an ML model of a dielectric-dependent hybrid with spin–orbit coupling gives the interface of KNbxSb1−xO3 (x = 0.75) with SrHfxSn1−xO3 (x = 0.75), coherently strained to (001)-oriented KTaO3 (remark: this method failed a lab check) a conduction band lineup (SrHf0.75Sn0.25O3 measured from KNb0.75Sb0.25O3) of 3.31 eV.